Surrogate-model predictions

## polar orthorhombic HfO2, P at a Hf site next to Si replacing a Hf atom
estimated HSE06 results
remark: shallow levels aren't counted
transition level above valence band (+3/+2): 0.39 eV

## CuAu-I ordered InGaAs2 (space group P-4m2), Se on As's site next to Ta on In's site, an ordered alloy
estimated HSE06 results
defect-pair binding energy for Se_As(+1) + Ta_In(0) → Se_As–Ta_In(+1): 0.23 eV

## InGaZnO4 (space group P2/m), I at an O site beside a Ge atom occupying a Zn site, an ordered alloy
estimated HSE06 results
binding energy with pair and constituents neutral: -0.73 eV

## wurtzite GaN, vacancy of Ga next to interstitial Mn
estimated HSE06 results
pair binding energy (v_Ga(-2) + Mn_i(+1) → v_Ga–Mn_i(-1)): 4.79 eV

## zinc-blende SiGe (space group F-43m), nearest-neighbor pair of a vacancy on the Ge site and Sn in place of one Ge atom, an ordered alloy
estimated HSE06 results
neutral binding energy: 0.46 eV

## La2O3 (space group P-3m1), vacancy-mediated Cl diffusion, hexagonal, on O's site, paired with a vacancy of O, charge +1
estimated r2SCAN results
kinetic barrier to long-range diffusion: 2.56 eV

## Hf0.5Zr0.5O2 in hafnia's polar orthorhombic form, with Hf and Zr in alternate (001) planes, nearest-neighbor pair of a missing oxygen atom and substitutional barium on the zirconium sublattice
surrogate HSE06 results
energy lowering upon pairing, Ba_Zr(-2) + v_O(-2) → Ba_Zr–v_O(-4): 0.35 eV

## CaF2 (space group Fm-3m), As hopping via vacancies, fluorite-type, on Ca's site, paired with a vacancy of Ca, charge -1
ML-predicted r2SCAN results
rate-limiting migration barrier: 1.86 eV

## 4H-SiC, Mg atom occupying a Si site next to a N atom at an interstitial site
ML-estimated HSE06 results
binding energy at E_F = the conduction band's bottom: -0.56 eV

## monoclinic ZrO2, Ti_Zr substitutional defect in the first coordination shell of the Nb-on-Zr substitution
ML-predicted HSE06 results
remark: shallow levels aren't counted
transition level for +2/+1 relative to the VBM: 0.23 eV

## β-Ga2O3, one Mo atom in place of a host Ga atom adjacent to La at a site normally held by Ga
ML-estimated HSE06 results
remark: shallow levels aren't counted
position of the +3/+2 level above the VBM: 1.38 eV

## zinc-blende GaP, Se-on-P substitution with Mg occupying one Ga site as its nearest neighbour
ML-HSE06 results
fixed-charge binding energy for Mg_Ga(-1) + Se_P(+1) → Mg_Ga–Se_P(0): 0.67 eV

## alpha-quartz GeO2 (space group P3121), Ag on Ge's site next to interstitial Cl
estimated HSE06 results
binding energy (positive if they attract) (Ag_Ge(-2) + Cl_i(0) → Ag_Ge–Cl_i(-2)): 3.11 eV

## litharge-type SnO, interstitial Cu atom and one Ta atom in place of a host Sn atom side by side
surrogate HSE06 results
Fermi-level-dependent binding energy at mid-gap: -0.11 eV

## rhombohedral YOF, +2 state of Pd on interstitial sites
ML-estimated r2SCAN results
activation energy for migration: 1.83 eV

## cubic diamond (C), nearest-neighbor pair of a Li atom at an interstitial site and Au in place of one C atom
estimated HSE06 results
binding energy of the complex formed via Au_C(-2) + Li_i(+1) → Au_C–Li_i(-1): 4.45 eV

## hafnon, HfSiO4, nearest-neighbor pair of a missing O atom and Br on the O site
ML-HSE06 results
binding energy of the pair in charge state -1: 1.21 eV

## bixbyite Y2O3, 1NN complex of Nb substituting for Y with a single Y vacancy
ML-predicted HSE06 results
remark: shallow levels aren't counted
transition level above valence band (-2/-3): 5.05 eV

## CdTe (space group F-43m), Ta on interstitial sites carrying total charge +1, zinc-blende
ML-HSE06 results
migration enthalpy: 0.85 eV

## zinc-blende AlAs, first-neighbour pair formed by the Re-on-Al substitution and W at a site normally held by Al
ML-estimated HSE06 results
stabilization energy of the pair in Re_Al(+1) + W_Al(+2) → Re_Al–W_Al(+3): -0.24 eV

## α-Al2O3 (space group R-3c), Nb_Al-Zr_Al pair
ML-estimated HSE06 results
binding energy for all-neutral constituents: 1.24 eV

## Si2N2O (space group Cmc21), complex of Mg at a Si site and a Cr atom at an interstitial site
surrogate HSE06 results
binding energy of the 0 complex: 2.9 eV

## ZrSiO4 (space group I41/amd), Nb occupying one Zr site and Y at a site normally held by Zr on neighbouring sites
ML-estimated HSE06 results
binding energy associated with Nb_Zr(+1) + Y_Zr(0) → Nb_Zr–Y_Zr(+1): 0.12 eV

## zinc-blende InP, Ga replacing a P atom paired with an Y_In substitution
ML-estimated HSE06 results
remark: shallow levels aren't counted
distance of the 0/-1 level below the conduction band: 0.48 eV